Output of a DFT surrogate for possibly hypothetical materials:

We ran ML-r2SCAN with HSE06 band edges on lanthanum replacing calcium (La(Ca)) in rhombohedral tricalcium diborate (No. 167) (at the chemical potential limit most favorable to the defect) (remark: further charges may be stable) and found that its formation energy (E_F = E_g/2) is -0.23 eV.

We ran an ML model of the study of a defect (r2SCAN+rVV10, against HSE06's band edges, with one trapped carrier's self-interaction removed) on germanium replacing arsenic (Ge(As)) in orthorhombic Al5As3S3 (No. 33) (remark: further charges may be stable) and found that its defect formation energy for a midgap Fermi level, minimized over the allowed atomic chemical potentials is 0.83 eV.

We ran an ML model of the study of a defect (r2SCAN+rVV10, against HSE06's band edges) on the bromine interstitial (Br(i)) in triclinic AgCu3Al4Se8 (No. 1) (remark: further charges may be stable) and found that its defect formation energy for a midgap Fermi level, minimized over the allowed atomic chemical potentials is 2.67 eV.

We ran ML-r2SCAN+rVV10 with HSE06 band edges on a hydrogen vacancy (V(H)) in triclinic C7H15B10N (No. 2) (at the chemical potential limit most favorable to the defect) (remark: further charges may be stable) and found that its formation energy (E_F = E_g/2) is 1.50 eV.

We ran ML-r2SCAN with HSE06 band edges on gallium on the vanadium site (Ga(V)) in monoclinic VGaBi2O7 (No. 13) (at the chemical potential limit most favorable to the defect) (remark: further charges may be stable) and found that its formation energy (E_F = E_g/2) is 1.05 eV.

When aluminum replacing beryllium (Al(Be)) in cubic ZnBe3Se4 (No. 215) (at the chemical potential limit most favorable to the defect) is calculated with ML-r2SCAN with HSE06 band edges (remark: further charges may be stable), the formation energy (E_F = E_g/2) is 0.23 eV.

When the chlorine interstitial (Cl(i)) in trigonal ordered Mg0.2Zn0.8S (No. 156) (at the chemical potential limit most favorable to the defect) is calculated with ML-r2SCAN with HSE06 band edges (remark: further charges may be stable), the formation energy (E_F = E_g/2) is 2.76 eV.

When praseodymium replacing bismuth (Pr(Bi)) in monoclinic BiMgVO5 (No. 14) (at the chemical potential limit most favorable to the defect) is calculated with ML-r2SCAN with HSE06 band edges (remark: further charges may be stable), the formation energy (E_F = E_g/2) is 0.55 eV.